Machine-learning estimates, not calculations

With ML-estimated HSE06, we obtain for a single Lu atom replacing Hf paired with W occupying one Hf site at nearest-neighbour distance in HfO2 [Pca21] (remark: shallow levels aren't counted) a position of the -2/-4 level above the VBM of 5.27 eV.
With estimated HSE06, we obtain for the Ga-on-O substitution adjacent to one Zn atom in place of a host In atom in bixbyite In2O3 (remark: shallow levels aren't counted) a transition level above valence band (+4/+2) of 1.69 eV.